compound, symmetry, case, method, remark, result
tetragonal V5Cr4Al, "P4/mmm, tetragonal", -, ML-DFT-r2SCAN, -, unscreened plasma frequency 3.47 eV
triclinic RaBaWO5, "P-1, triclinic", Li_i, "an ML model of the study of a defect (r2SCAN, against HSE06's band edges)", further charges may be stable, "defect formation energy E_f (EF at midgap, most favorable chemical potentials) -0.48 eV"
orthorhombic Ca2SbH, "Cmcm, orthorhombic", -, ML-DFT-r2SCAN, -, me* 0.50 m₀
crystalline Ti3ZrC4 on amorphous Al2O3, -, -, ML-DFT-r2SCAN, a learned potential made the glass, unrelaxed work of separation 1.54 J/m2
amorphous Sb36Hf18Ag20Te26, -, -, ML-r2SCAN with HSE06's shift, a learned potential made the glass; this method failed a lab check, estimated Tauc gap 0.83 eV
monoclinic BaPtIrBi2, "P2_1/m, monoclinic", (100)-oriented surface, ML-r2SCAN+rVV10, -, E_vac − EF 3.76 eV
orthorhombic CsCuZrTe3, "Cmcm, orthorhombic", -, ML-DFT-r2SCAN, without LO-TO splitting, maximum zone-center phonon frequency (no LO-TO splitting) 193 cm-1
monoclinic Tl2HgSiO4, "C2/m, monoclinic", -, ML-HSEsol, -, formation energy -1.48 eV/atom